# Approximate values from a learned model for possibly hypothetical materials (not simulated directly)

ML-r2SCAN+rVV10 run on NaEu(Co₂O₄)(SO₃)·3H₂O in No. 2, (0 0 1) face, from the bulk band edges finished: ionization energy = 5.22 eV
ML-r2SCAN+rVV10 with HSE06 band edges run on rock salt-structured CaO (110)/AgMg (110) interface finished: electron barrier = 1.72 eV